Machine-learning estimates, not calculations

According to ML-estimated DFT-HSE06, the N–vacancy complex (Nᵢ–V_Hf) in monoclinic hafnium(IV) oxide (remark: shallow levels aren't counted) has a charge-state transition level (-5/-7) referenced to the VBM of 4.33 eV.

At the ML-predicted DFT-HSE06 level, Ni on Ga's site next to a vacancy of Ga in β-Ga2O3 in C2/m shows an E_bind for (Ni_Ga-V_Ga)[-1] from Ni_Ga[0] + V_Ga[-1] (energy cost of separating the pair) of 0.51 eV.